These calculated values have been blurred a little, so none is exact

approximate HSE06 run on quartz (SiO2) in P3221, Ge on Si's site next to Mg on Si's site (remark: the host may rearrange around Ge_Si–Mg_Si(+2); the host may rearrange around Ge_Si–Mg_Si(+1)) finished: ε(+2/+1) above the valence band maximum = 0.3 eV
approximate HSE06 run on cubic diamond (C), S on C's site next to a vacancy of C finished: E(-1/-2) − E_VBM = 5.06 eV
approximate HSE06 run on silicon, nearest-neighbour configuration of a vacancy on the Si sublattice and substitutional Sn on the Si site (remark: at or just beyond a band edge in HSE06) finished: E(+2/+1) − E_VBM = 0.55 eV
approximate HSE06 run on SiGe, ordered as zinc blende (the real alloy is random), first-neighbour pair formed by a vacant Si site and one P atom in place of a host Si atom (remark: P_Si–v_Si(+1) can rearrange into a lower defect; P_Si–v_Si can rearrange into a lower defect; at or just beyond a band edge in HSE06) finished: thermodynamic charge transition level (+2/+1) from the valence band = 0.09 eV
approximate HSE06 run on HfSiO4 in I41/amd, nearest-neighbour pair of P occupying one Si site and the P-on-Si substitution finished: position of the 0/-2 level above the VBM = 6.79 eV
approximate HSE06 run on hexagonal La2O3 in P-3m1, N occupying one O site adjacent to one Ge atom in place of a host La atom (remark: Ge_La–N_O(+5) may not be converged) finished: energy of the +5/+3 transition above the valence band top = 1.5 eV
approximate HSE06 run on bulk hexagonal BN, Al on B's site next to B on N's site finished: +2/+1 ionization level above the VBM = 0.92 eV
approximate HSE06 run on anatase TiO2 in I41/amd, complex of substitutional Al on the Ti sublattice and Y at a Ti site (remark: the host may rearrange around Al_Ti–Y_Ti(+1); a lower state of Al_Ti–Y_Ti(+1) may be missing) finished: thermodynamic +1/0 level above the valence band = 0.07 eV
approximate HSE06 run on Hf0.5Zr0.5O2 in hafnia's polar orthorhombic form, with Hf and Zr in alternate (001) planes, substitutional Al on the Hf sublattice finished: 0/-1 ionization level above the VBM = 0.5 eV
approximate HSE06 run on wurtzite BeO in P63mc, first-neighbour pair formed by an empty Be lattice site and one Li atom in place of a host Be atom (remark: Li_Be–v_Be can rearrange into a lower defect) finished: -2/-3 thermodynamic level (from VBM) = 2.91 eV
approximate HSE06 run on monoclinic HfO2, Y-on-Hf substitution paired with one La atom in place of a host Hf atom at nearest-neighbour distance (remark: the host may rearrange around La_Hf–Y_Hf(+1); a lower state of La_Hf–Y_Hf(+1) may be missing; the host may rearrange around La_Hf–Y_Hf(0)) finished: transition level above valence band (+1/0) = 0.65 eV
approximate HSE06 run on 2H-WSe2 in P63/mmc, substitutional Nb on the W site as a nearest neighbour of N occupying one Se site finished: ε(0/-1) referenced to the valence band edge = 0.32 eV
approximate HSE06 run on cubic Y2O3 in Ia-3, nearest-neighbour configuration of the Y monovacancy and a vacancy on the O sublattice finished: transition level above valence band (-1/-2) = 4.59 eV
approximate HSE06 run on bulk 2H-MoS2, F on the S sublattice directly beside the V_S defect (remark: F_S–v_S(+1) has its parts in two layers) finished: +1/0 ionization level above the VBM = 0.46 eV
approximate HSE06 run on wurtzite GaN, nearest-neighbour configuration of the P_N substitutional defect and Mn occupying one Ga site finished: +2/+1 ionization level above the VBM = 0.97 eV
approximate HSE06 run on alpha-Al2O3, Cl on O's site next to a vacancy of O finished: transition level above valence band (+1/0) = 6.69 eV
approximate HSE06 run on zinc-blende BAs, V_As vacancy beside C in place of one As atom (remark: C_As–v_As(-1) can rearrange into a lower defect; C_As–v_As(-2) can rearrange into a lower defect; at or just beyond a band edge in HSE06) finished: ε(-1/-2) referenced to the valence band edge = 1.88 eV
approximate HSE06 run on zinc-blende InP, H_i interstitial finished: (+1/-1) level measured from the valence band maximum = 1.88 eV
approximate HSE06 run on InGaZnO4 in P2/m, Li_Zn substitution next to Mg on the Zn site, an ordered alloy finished: transition level for 0/-1 relative to the VBM = 0.67 eV
approximate HSE06 run on zinc-blende ZnSe, vacancy on the Se site beside Al in place of one Zn atom finished: transition level above valence band (+3/+1) = 0.81 eV
approximate HSE06 run on wurtzite ZnO, substitutional Sn on the Zn site with the Ga_Zn substitutional defect as its nearest neighbour finished: transition level above valence band (+3/+1) = 1.82 eV
approximate HSE06 run on bixbyite Sc2O3, Si_Sc substitutional defect immediately neighbouring H at an interstitial site finished: location of ε(0/-2) above the valence band edge = 5.72 eV
approximate HSE06 run on fluorite CaF2, V_F-V_F complex (remark: at or just beyond a band edge in HSE06) finished: E(-1/-2) − E_VBM = 9.67 eV
approximate HSE06 run on wurtzite AlN in P63mc, C replacing a N atom paired with a missing Al atom (remark: C_N–v_Al(-4) may not be converged; C_N–v_Al can rearrange into a lower defect) finished: location of ε(-3/-4) above the valence band edge = 4.69 eV